crystal; space group; case; method; cutoff frequency for 50% of the phonon heat transport [cm-1]
strontium gallium fluoride SrGaF; R-3m; 300 K; ML-r²SCAN; 55.3
Gd2Zn2SbAsO2; P4mm; 300 K; ML-r²SCAN; 52.4
barium terbium gold oxide Ba2TbAuO6; Fm-3m; 300 K; ML-r²SCAN; 83.0
pyrochlore Hg2Ni2SF6; -; 300 K; ML-r²SCAN+U; 37.4
Sr2Tm3Mg3Ga3S14; Cmc21; 300 K; ML-r²SCAN+rVV10; 37.4
Y2TeS2; Immm; 300 K; ML-r²SCAN+rVV10; 60.3
cesium rubidium beryllium oxide Cs2Rb4Be2O5; C2/m; 300 K; ML-r²SCAN; 35.5
Sr2Bi3Nb3O14; Cc; at 300 K; ML-r²SCAN; 51.9
magnesium beryllium zinc oxide Mg6BeZnO8; P4/mmm; 300 K; ML-r²SCAN; 93
Li3BP2O8; P-1; 300 K; ML-r²SCAN; 68.4
calcium bismuth aluminum oxide Ca2BiAlO6; P21/c; 300 K; ML-r²SCAN; 67.7
LiLu(SeO4)2; C2/m; 300 K; ML-r²SCAN+U; 49.9
K2MgAu4S4; Ibam; at 300 K; ML-r²SCAN; 21.2
zinc zirconium fluoride Zn2ZrF8; C2/m; 300 K; ML-r²SCAN; 52.9
SrCu3Ge4O12; Im-3; at 300 K; ML-r²SCAN+U; 92
GeCu(SeO3)2; C2/c; 300 K; ML-r²SCAN; 50.5
Ba3Al2N4; Pnnm; at 300 K; ML-r²SCAN+rVV10; 93
Ba2SiS2O2; P21/m; 300 K; ML-r²SCAN+rVV10; 39.3
K7La2P5PbSe4S16; P-1; 300 K; ML-r²SCAN+rVV10; 23.7
magnesium barium zinc oxide Mg6BaZnO8; P4/mmm; 300 K; ML-r²SCAN; 85.5
SnPd2O6; P-31m; at 300 K; ML-r²SCAN+rVV10; 103
Tl8Cd3Hg3F20; P21; at 300 K; ML-r²SCAN; 21.6
potassium hexafluoroaurate; R-3; 300 K; ML-r²SCAN; 34.8
cesium sodium scandium fluoride Cs2NaScF6; R-3m; 300 K; ML-r²SCAN; 33.5